Approximate values from a learned model for real and hypothetical materials:

ML-DFT-HSE06 run on monoclinic Y2MgCoO6 (yttrium magnesium cobalt oxide) (P21/c, no. 14) finished: below-bandgap Fresnel reflectance = 0.146
ML-DFT-r2SCAN run on monoclinic Ag2 Hg1 S1 Se3 Si1 (Cm, no. 8) finished: below-bandgap Fresnel reflectance = 0.232
ML-DFT-HSE06 run on KNa2LaB2H12O12 (Fdd2) finished: below-bandgap Fresnel reflectance = 0.0461
ML-DFT-r2SCAN run on tetragonal Cs2CdF4 (cesium cadmium fluoride) (I4/mmm, no. 139) finished: below-bandgap Fresnel reflectance = 0.0442
ML-DFT-HSE06 run on rhombohedral O11 P2 Sr1 Ta2 (R-3m, no. 166) finished: below-bandgap Fresnel reflectance = 0.083
ML-DFT-r2SCAN run on cubic MgRh2Se4 (magnesium rhodium selenide) (Fd-3m, no. 227) finished: below-bandgap Fresnel reflectance = 0.309
ML-DFT-r2SCAN run on NdPO4 (P21/c) finished: below-bandgap Fresnel reflectance = 0.085
ML-DFT-HSE06 run on orthorhombic Ga2 Li2 S6 Si1 (Fdd2, no. 43) finished: below-bandgap Fresnel reflectance = 0.127
ML-DFT-r2SCAN run on rhombohedral Ca2SrWO6 (calcium strontium tungsten oxide) (R-3m, no. 166) finished: below-bandgap Fresnel reflectance = 0.107
ML-DFT-HSE06 run on tetragonal Cs-K-Yb-Bi compound CsKYb2Bi2 (P4mm, no. 99) finished: below-bandgap Fresnel reflectance = 0.192
ML-r²SCAN and r²SCAN+rVV10 run on tetragonal Fe4 Ga2 Mg2 Re2 Se13 (I-42m, no. 121) finished: below-bandgap Fresnel reflectance = 0.263
ML-DFT-HSE06 run on monoclinic Na1 O8 Tm1 W2 (P21/m, no. 11) finished: below-bandgap Fresnel reflectance = 0.100
ML-DFT-r2SCAN run on rhombohedral C2 Na1 O12 P3 (R-3c, no. 167) finished: below-bandgap Fresnel reflectance = 0.0429
ML-DFT-r2SCAN run on RaGa(BO3)F2 (P63/m) finished: below-bandgap Fresnel reflectance = 0.0644
ML-DFT-HSE06 run on PrScSiO5 (R3) finished: below-bandgap Fresnel reflectance = 0.093
ML-DFT-r2SCAN run on orthorhombic Ca1 F1 Na1 Se1 (P21212, no. 18) finished: below-bandgap Fresnel reflectance = 0.094
ML-DFT-HSE06 run on trigonal antimony(III) chloride (SbCl3) (P-31c, no. 163) finished: below-bandgap Fresnel reflectance = 0.106
ML-DFT-HSE06 run on trigonal SrTi2O5 (strontium titanium oxide) (P3, no. 143) finished: below-bandgap Fresnel reflectance = 0.124
ML-r²SCAN and r²SCAN+rVV10 run on trigonal Sr2Bi2Se5 (strontium bismuth selenide) (P-3m1, no. 164) finished: below-bandgap Fresnel reflectance = 0.249
ML-DFT-HSE06 run on tetragonal Al1 Mo1 O9 Se2 (P4/ncc, no. 130) finished: below-bandgap Fresnel reflectance = 0.084
ML-DFT-HSE06 run on triclinic C14H17BrCl2N2S (P-1, no. 2) finished: below-bandgap Fresnel reflectance = 0.0679
ML-r²SCAN and r²SCAN+rVV10 run on triclinic Ag2 Ge1 S3 Se1 Sr1 (P1, no. 1) finished: below-bandgap Fresnel reflectance = 0.189
ML-DFT-HSE06 run on monoclinic Ba1 Be3 Ga1 H14 La1 (Cc, no. 9) finished: below-bandgap Fresnel reflectance = 0.101
ML-r²SCAN+rVV10 and PBEsol+U run on rhombohedral Au6 Cs1 K1 Rb2 S5 (R3, no. 146) finished: below-bandgap Fresnel reflectance = 0.143
ML-DFT-HSE06 run on trigonal B1 Bi1 O5 Si1 (P3121, no. 152) finished: below-bandgap Fresnel reflectance = 0.095
ML-DFT-HSE06 run on monoclinic Zn3Fe2W2O12 (zinc iron tungsten oxide) (Pm, no. 6) finished: below-bandgap Fresnel reflectance = 0.139
ML-DFT-HSE06 run on Ra3Sr4O7 (Immm) finished: below-bandgap Fresnel reflectance = 0.096
ML-r²SCAN and HSE06 run on monoclinic MnLuO4 (manganese lutetium oxide) (P21/c, no. 14) finished: below-bandgap Fresnel reflectance = 0.158
ML-DFT-r2SCAN run on monoclinic Li3Bi2ScS6 (lithium bismuth scandium sulfide) (C2/m, no. 12) finished: below-bandgap Fresnel reflectance = 0.227
ML-r²SCAN and r²SCAN+rVV10 run on tetragonal aluminum oxybromide (AlOBr) (P4/nmm, no. 129) finished: below-bandgap Fresnel reflectance = 0.086
ML-DFT-HSE06 run on triclinic Ir1 O18 Sn11 Sr4 Zr1 (P1, no. 1) finished: below-bandgap Fresnel reflectance = 0.156
ML-DFT-HSE06 run on orthorhombic lanthanum borate (LaBO3) (Pna21, no. 33) finished: below-bandgap Fresnel reflectance = 0.087